1L WSe2 contacted by Hf(10-10) by ML-r²SCAN+rVV10 with HSE06 band edges (remark: this method failed a lab check) => electron injection barrier 0.76 eV
1L ZrS3 contacted by Sn(100) by ML-r²SCAN+rVV10 with HSE06 band edges (remark: this method failed a lab check) => electron injection barrier 0.11 eV
1L SnSe contacted by TiS2 by ML-r²SCAN+rVV10 with HSE06 band edges (remark: this method failed a lab check) => electron injection barrier 1.56 eV
1L TiS3 contacted by Ga(010) by ML-r²SCAN+rVV10 with HSE06 band edges (remark: this method failed a lab check) => electron injection barrier 0.18 eV
1L SnSe contacted by Td-MoTe2 by ML-r²SCAN+rVV10 with HSE06 band edges (remark: this method failed a lab check) => electron injection barrier 1.36 eV
1L PtS2 contacted by Mo(110) by ML-r²SCAN+rVV10 with HSE06 band edges (remark: this method failed a lab check) => electron injection barrier 1.30 eV
1L Bi2Te3 contacted by TaC(100) by ML-r²SCAN+rVV10 with HSE06 band edges (remark: this method failed a lab check) => electron injection barrier -0.88 eV
1L ZrSe2 contacted by W(110) by ML-r²SCAN+rVV10 with HSE06 band edges (remark: this method failed a lab check) => electron injection barrier 0.37 eV